Output of a DFT surrogate for real and hypothetical materials:

| crystal | symmetry | functional | shear modulus of elasticity [GPa] |
|---|---|---|---|
| GeB | Pmmn, #59 | ML-r²SCAN | 97 |